# Approximate values from a learned model for real and hypothetical materials (not simulated directly)

[ML-r2SCAN+rVV10 with HSE06 band edges] Cmcm Y3Ge4(001)/P42/mnm SnO2(101) (remark: this method failed a lab check): Schottky barrier to the conduction band = -0.39 eV
[ML-r2SCAN+rVV10] AsPO4 (Pnma), (100) facet, from the bulk band edges: ionization energy = 9.77 eV